Rough figures, taken from calculations and perturbed at random

m-HfO2, nearest-neighbour pair of an extra H atom between lattice sites and a vacancy left by a missing O atom by approximate HSE06 => ε(-1/-2) above the valence band maximum 5.03 eV